Estimated by a model fitted to DFT

compound & symmetry & system & functional & remark & result \\
\hline
MgO & Fm-3m & As on O's site next to interstitial N & ML-estimated HSE06 & shallow levels aren't counted & E_C − ε(+4/+3) 5.71 eV \\
α-quartz SiO2 & - & C_i defect and one As atom in place of a host Si atom on neighbouring sites & ML-predicted HSE06 & shallow levels aren't counted & distance of the +1/0 level below the conduction band 3.99 eV \\
zinc-blende GaAs & - & Te on the As site paired with a N interstitial & ML-predicted HSE06 & shallow levels aren't counted & +1/0 level below the conduction band minimum 1.17 eV \\
zinc-blende InP & F-43m & nearest-neighbour pair of a single Ga atom replacing P and the Sn_In substitutional defect & surrogate HSE06 & shallow levels aren't counted & transition level below conduction band (+1/0) 0.88 eV \\
bulk 2H-MoS2 & - & Hf substituting for Mo next to a Zn atom occupying a Mo site & estimated HSE06 & shallow levels aren't counted & CBM-referenced depth of ε(-2/-3) 0.31 eV \\
wurtzite ZnO & - & nearest-neighbor pair of the O vacancy and substitutional C on the O sublattice & ML-HSE06 & shallow levels aren't counted & transition level below conduction band (0/-1) 0.42 eV \\
4H-SiC & - & vanadium incorporated on the Si sublattice adjacent to vanadium incorporated on the Si sublattice & ML-estimated HSE06 & shallow levels aren't counted & double acceptor level (-1/-2) below E$_c$ 0.55 eV \\
fluorite CaF2 & - & O on the F site next to an extra, interstitial N atom & estimated HSE06 & shallow levels aren't counted & transition level below conduction band (+1/0) 5.95 eV \\
SiGe, ordered as zinc blende (the real alloy is random) & - & complex of Bi substituting for Si and substitutional Sn on the Ge site at nearest-neighbour separation & estimated HSE06 & shallow levels aren't counted & transition level below conduction band (+1/-1) 0.06 eV \\
wurtzite GaN & P63mc & Nb occupying one Ga site directly beside the Li-on-Ga substitution & ML-HSE06 & shallow levels aren't counted & distance of the 0/-1 level below the conduction band 0.16 eV \\
diamond cubic Si & Fd-3m & vanadium interstitial complexed with a cobalt interstitial & ML-HSE06 & shallow levels aren't counted & Ec − ε(+1/0) 0.39 eV \\
zinc-blende GaP & F-43m & Fe replacing a Ga atom next to Zn at a Ga site & ML-HSE06 & shallow levels aren't counted & CBM-referenced depth of ε(-1/-2) 0.99 eV \\